Machine-learning estimates, not calculations

the LaPb3 (111) (Pm-3m)/Au (100) (Fm-3m) interface was studied in estimated r2SCAN+rVV10, where its work of interfacial separation equals 2.03 J m-2. Within estimated r2SCAN+rVV10, R-3m Y2C(0001) on Fm-3m Na2Se(111) (remark: this method failed a lab check: work of separation) is found to have a work of interfacial separation of 0.46 J m-2. the Ti2N (210) (P4_2/mnm)/MgBe2N2 (10-11) (P-3m1) interface was studied in estimated r2SCAN+rVV10 (remark: this method failed a lab check: work of separation), where its work of interfacial separation equals 2.77 J m-2. the Nb2Se3 (10-1) (P2_1/m)/InGaP2 (100) (P-4m2) [zincblende (110)] interface was studied in estimated r2SCAN+rVV10 (remark: this method failed a lab check: work of separation), where its work of interfacial separation equals 0.41 J m-2. Within estimated r2SCAN+rVV10, the CdS (100) (F-43m)/Ga2Te5 (121) (I4/m) interface is found to have a work of interfacial separation of 0.52 J m-2. Within estimated r2SCAN+rVV10, Ta (110) deposited on ζ-Fe2N-structured V2C (111) (remark: this method has passed no lab check, and failed one on pairs that react) is found to have a work of separation (WoS) of 4.5 J m-2. I4/mmm VNi3(112) on Cmcm ZrSi(111) was studied in estimated r2SCAN+rVV10, where its work of interfacial separation equals 3.82 J m-2. the Nb5Si3 (100) (I4/mcm)/Nb (100) (Im-3m) interface was studied in estimated r2SCAN+rVV10, where its work of interfacial separation equals 4.27 J m-2. Cd (0001) deposited on Al-terminated 312 MAX-structured Ti3AlC2 (0001) was studied in estimated r2SCAN+rVV10 (remark: this method has passed no lab check, and failed one on pairs that react), where its work of separation (WoS) equals 1.5 J m-2. Pt3Sn (111) deposited on orthorhombic perovskite-structured SrSnO3 (001) was studied in estimated r2SCAN+rVV10 (remark: this method failed a lab check: a work of adhesion's change between two substrates), where its work of separation (WoS) equals 1.43 J m-2. Within estimated r2SCAN+rVV10, the HfN (100) (Fm-3m)/YSi (010) (Cmcm) interface is found to have a work of interfacial separation of 1.34 J m-2. the Cd2GeAs4 (100) (Pnma)/UO2F2 (0001) (R-3m) interface was studied in estimated r2SCAN+rVV10, where its work of interfacial separation equals 0.37 J m-2. Within estimated r2SCAN+rVV10, the Ru (0001) (P6_3/mmc)/LiPb (11-20) (R-3m) interface is found to have a work of interfacial separation of 2.54 J m-2. Within estimated r2SCAN+rVV10, C2/m TaSb2(20-1) on Cmce BaSiN2(010) (remark: this method failed a lab check: work of separation) is found to have a work of interfacial separation of 0.69 J m-2. I41/amd Sn(110) on P-421m BaTe3(001) was studied in estimated r2SCAN+rVV10 (remark: this method failed a lab check: work of separation), where its work of interfacial separation equals 0.53 J m-2. Within estimated r2SCAN+rVV10, I41/amd BaCu2O2(100) on Fdd2 PdF4(100) is found to have a work of interfacial separation of 3.36 J m-2. I4/mmm TiAl3(001) on P-421c Pd4S(100) was studied in estimated r2SCAN+rVV10, where its work of interfacial separation equals 4.86 J m-2. Within estimated r2SCAN+rVV10, I-4 ZnGa2Te4(100) on Fm-3m CaSe(100) is found to have a work of interfacial separation of 0.29 J m-2. Within estimated r2SCAN+rVV10, the NiS (11-20) (R3m)/Pt (100) (Fm-3m) interface is found to have a work of interfacial separation of 2.55 J m-2. Within estimated r2SCAN+rVV10, the KPrO2 (10-14) (R-3m)/GaPO4 (10-10) (P3_121) interface is found to have a work of interfacial separation of 0.91 J m-2. the LaRh2 (100) (Fd-3m)/ScSe (100) (Fm-3m) interface was studied in estimated r2SCAN+rVV10, where its work of interfacial separation equals 2.1 J m-2. Within estimated r2SCAN+rVV10, the ThGe (100) (Fm-3m)/MoO2 (001) (P4_2/mnm) interface is found to have a work of interfacial separation of 1.97 J m-2. Within estimated r2SCAN+rVV10, the ZrIr3 (100) (Pm-3m)/ThOS (001) (P4/nmm) interface (remark: this method failed a lab check: work of separation) is found to have a work of interfacial separation of 2.95 J m-2. the W5Si3 (101) (I4/mcm)/IrF3 (01-12) (R-3c) interface was studied in estimated r2SCAN+rVV10 (remark: this method failed a lab check: work of separation), where its work of interfacial separation equals 3.05 J m-2. Within estimated r2SCAN+rVV10, the Ti3Al (0001) (P6_3/mmc)/AcH2 (111) (Fm-3m) interface is found to have a work of interfacial separation of 2.22 J m-2. Within estimated r2SCAN+rVV10, the FeSn (0001) (P6/mmm)/ZrB2 (11-20) (P6/mmm) interface is found to have a work of interfacial separation of 4.01 J m-2. Within estimated r2SCAN+rVV10, the ZrIr3 (110) (Pm-3m)/AgAuF4 (110) (I4/mcm) interface (remark: this method failed a lab check: work of separation) is found to have a work of interfacial separation of 3.84 J m-2. Within estimated r2SCAN+rVV10, the ScSb (100) (Fm-3m)/Ba2BiSbO6 (10-14) (R-3) interface (remark: this method failed a lab check: work of separation) is found to have a work of interfacial separation of 1.45 J m-2. Within estimated r2SCAN+rVV10, Pm-3m SrHg(110) on Aea2 Si2CN4(100) (remark: this method failed a lab check: work of separation) is found to have a work of interfacial separation of 1.37 J m-2. Within estimated r2SCAN+rVV10, the CuGaTe2 (110) (I-42d)/LiAlGe (110) (F-43m) interface is found to have a work of interfacial separation of 1.39 J m-2. Within estimated r2SCAN+rVV10, the Cu3Ge (100) (Pmmn)/CuBSe2 (103) (I-42d) interface (remark: this method failed a lab check: work of separation) is found to have a work of interfacial separation of 1.17 J m-2. Within estimated r2SCAN+rVV10, P63/mmc Pt2B(10-10) on P63/mmc Ti2AlC(0001) is found to have a work of interfacial separation of 5.43 J m-2.